Machine-learning estimates, not calculations

formula & case & method & remark & transition level above valence band (0/-2) [eV] \\
\hline
baddeleyite-type HfO₂ & defect pair of the oxygen self-interstitial and a magnesium atom occupying a hafnium lattice site (Oᵢ–Mg_Hf) & ML-predicted DFT-HSE06 & shallow levels aren't counted & 1.73 \\